Neural-network predictions for known or invented materials (not calculations)

1. MgOsAlH₂ in P6̄m2, no. 187, (101̄3) surface: an ML model of the study of adsorption in HSE06 (starting from r2SCAN's structures) H adsorption energy (HSE06) -0.63 eV